| Crystal | Theory | Remark | Threshold voltage shift [V] |
|---|---|---|---|
| amorphous SiO2/HfO2 with an oxide layer of 75% V and 25% Pm | ML-r2SCAN meta-GGA | a learned potential made the glass; this method failed a lab check; the HfO2 is largely crystalline | -0.276 |
| amorphous SiO2/HfO2 with an oxide layer of 50% Ge and 50% Zr | ML-r2SCAN meta-GGA | a learned potential made the glass; this method failed a lab check; the HfO2 is largely crystalline | -0.083 |
| amorphous SiO2/HfO2 with a mixed-oxide dipole layer (50% Ba, 50% Sc) | ML-r2SCAN meta-GGA | a learned potential made the glass; this method failed a lab check; the HfO2 is largely crystalline | -0.869 |
| amorphous SiO2/HfO2 with a mixed-oxide dipole layer (75% Rb, 25% Yb) | ML-r2SCAN meta-GGA | a learned potential made the glass; this method failed a lab check; the HfO2 is largely crystalline | -1.751 |
| amorphous SiO2/HfO2 with an oxide layer of 75% Ac and 25% Ge | ML-r2SCAN meta-GGA | a learned potential made the glass; this method failed a lab check; the HfO2 is largely crystalline | -0.531 |
| amorphous SiO2/HfO2 with a mixed-oxide dipole layer (75% Li, 25% Bi) | ML-r2SCAN meta-GGA | a learned potential made the glass; this method failed a lab check; the HfO2 is largely crystalline | -1.014 |
| amorphous SiO2/HfO2 interface with 10.9×10¹⁴ cations per cm² (50% Tc, 50% La) added as an oxide layer | ML-r2SCAN meta-GGA | a learned potential made the glass; this method failed a lab check; the HfO2 is largely crystalline | -0.450 |
| amorphous SiO2/HfO2 with a mixed-oxide dipole layer (75% Ba, 25% Ga) | ML-r2SCAN meta-GGA | a learned potential made the glass; this method failed a lab check; the HfO2 is largely crystalline | -1.064 |
| amorphous SiO2/HfO2 with an oxide layer of 50% Ta and 50% In | ML-r2SCAN meta-GGA | a learned potential made the glass; this method failed a lab check; the HfO2 is largely crystalline | -0.124 |
| amorphous SiO2/HfO2 with an oxide layer of 75% In and 25% Ce | ML-r2SCAN meta-GGA | a learned potential made the glass; this method failed a lab check; the HfO2 is largely crystalline | -0.244 |
| amorphous SiO2/HfO2 with a mixed-oxide dipole layer (50% Ba, 50% P) | ML-r2SCAN meta-GGA | a learned potential made the glass; this method failed a lab check; the HfO2 is largely crystalline | -0.846 |
| amorphous SiO2/HfO2 with a mixed-oxide dipole layer (50% Ca, 50% Te) | ML-r2SCAN meta-GGA | a learned potential made the glass; this method failed a lab check; the HfO2 is largely crystalline | -0.746 |
| amorphous SiO2/HfO2 with a mixed-oxide dipole layer (75% Pr, 25% Ga) | ML-r2SCAN meta-GGA | a learned potential made the glass; this method failed a lab check; the HfO2 is largely crystalline | -0.487 |
| amorphous SiO2/HfO2 with a mixed-oxide dipole layer (75% Ce, 25% Ga) | ML-r2SCAN meta-GGA | a learned potential made the glass; this method failed a lab check; the HfO2 is largely crystalline | -0.407 |
| amorphous SiO2/HfO2 with a mixed-oxide dipole layer (50% Ra, 50% Sc) | ML-r2SCAN meta-GGA | a learned potential made the glass; this method failed a lab check; the HfO2 is largely crystalline | -0.701 |
| amorphous SiO2/HfO2 with a dipole layer of Y oxide (10.9×10¹⁴ cations/cm²) | ML-r2SCAN meta-GGA | a learned potential made the glass; this method failed a lab check; the HfO2 is largely crystalline | -0.389 |